ML-r²SCAN+rVV10 gives fcc Al(110) with a tetragonal MnF2(100) overlayer a shortest interatomic distance across the interface of 1.79 angstrom.
ML-r2SCAN predicts that Ag8Se [I4/mmm] has a D_calc of 9.7 g/cm^3.